Estimates, from a fitted model

For each compound: ML-estimated thermal conductivity k [W/m·K]; ML-estimated bulk modulus [GPa]; ML-estimated volume per atom V₀ [Å³]; ML-estimated formation enthalpy [eV/atom]
SiAg₂S₃ 0.274 54 21.0 -0.49
Sb1.66Cr0.34Te3 0.92 37 30.7 -0.16
Na₄In₄SiSe₁₀ 0.74 25 27.5 -0.9
Sn₂Te₃ 5.2 32 31.3 -0.25
Ba₄SiO₂ 0.59 42 29.2 -1.8
Mg8Sn3Ge0.3Si0.7 3.19 45 24.7 -0.26
CaInP 7.8 47 25.2 -0.79
As₄Cd₂Mg₃Sr 1.92 52 23.8 -0.74
Ba₂SnP₂ 1.13 40 30.9 -1.0
AlSnSe (R3̄m, rhombohedral) 8.8 33 27.2 -0.58
GaGeS₃ 2.54 40 21.2 -0.68
CaNdPO 2.97 80 20.5 -2.5
NiBr 10.9 27 20.6 -0.46
PbNi₂S₄ 2.63 69 17.97 -0.42
Dy₀.₃Er₀.₇Si₂ 20.0 100 18.12 -0.59
In₁.₂Fe₀.₈O₃ 9.7 190 11.93 -1.8
Gd₃AlO₆ 3.06 150 13.65 -3.7
Cs₃AlFeP₃ 1.17 24 31.3 -0.66
Eu₃NbO₇ 1.49 140 13.74 -3.4
Nb₇La₈Se₂₂ (Ccc2, orthorhombic) 1.03 74 23.5 -1.6
LuZrAs 12.4 100 21.3 -1.1
Mo₀.₄W₀.₆S₂ 79 54 17.80 -0.9
Na3SnAs7 1.14 30 25.2 -0.29
In₂S₅ 1.37 27 23.5 -0.51